Approximate values: calculated results with some random noise added.

In this work, the ideal work of separation for a SiC₂N₄(100)/BaS(100) junction at the approximate r2SCAN+rVV10 level is 1.1 J m⁻².
Based on approximate r2SCAN+rVV10, the ideal work of separation for the interface between Au(001) and LaScO₃(001) (remark: this method failed a lab check: a work of adhesion's change between two substrates) is estimated at 0.93 J m⁻².
Density functional theory with approximate r2SCAN+rVV10 puts the ideal work of separation for an AlGaN₂(010) [wurtzite (10-10)]/CuGaO₂(112̄0) junction at about 3.1 J m⁻².
The approximate r2SCAN+rVV10 data give the ideal work of separation for an Ag(110)/BiFeO₃(112̄0) junction (remark: this method failed a lab check: work of separation) as 1.08 J m⁻².
The approximate r2SCAN+rVV10 number for the ideal work of separation of a β-W(100)/ZrSi₂(010) junction is 5.29 J m⁻².
For a TaB(010)/GeAsSe(001) junction (remark: this method failed a lab check: work of separation), we find the approximate r2SCAN+rVV10 ideal work of separation to be about 2.59 J m⁻².
The ideal work of separation obtained with approximate r2SCAN+rVV10 for NiAl(110) on VC(110) (rock salt structure) is 3.6 J m⁻².
With the approximate r2SCAN+rVV10 functional, the ideal work of separation for a Pt(110)/RhTe(101̄0) junction works out to about 2.63 J m⁻².
The approximate r2SCAN+rVV10 data give the ideal work of separation for a Rb₂HgO₂(001)/AlGaAs₂(001) [zincblende (100)] junction as about 1.0 J m⁻².
With approximate r2SCAN+rVV10, the ideal work of separation for a triclinic HfZrO₄(110) [baddeleyite (110)]/Mg₂V₂O₇(001) junction is about 1.78 J m⁻².
For the ideal work of separation of a HoMg(100)/Sb₂Se₃(100) junction (remark: this method failed a lab check: work of separation), approximate r2SCAN+rVV10 yields about 3.50 J m⁻².
If approximate r2SCAN+rVV10 is used for the interface between Ag(001) and RuB₂(110), the resulting ideal work of separation is about 2.1 J m⁻².
Note on a Zr(101̄1)/SrIn₂O₄(100) junction (remark: this method failed a lab check: work of separation): ideal work of separation with approximate r2SCAN+rVV10 is 4.25 J m⁻².
Using approximate r2SCAN+rVV10, we find that the ideal work of separation for a NiSi₂(111)/Pd(111) junction is about 4.0 J m⁻².
What does approximate r2SCAN+rVV10 give for the ideal work of separation of Rh(001) on ZnWO4(010) (wolframite structure) (remark: this method failed a lab check: a work of adhesion's change between two substrates)? about 1.48 J m⁻².
Estimated ideal work of separation for an Y₂SiO₅(101̄)/BaSiF₆(112̄0) junction (approximate r2SCAN+rVV10): about 0.5 J m⁻².
We report the approximate r2SCAN+rVV10 ideal work of separation for an AlSb(110)/TlBr(110) junction as about 0.5 J m⁻².
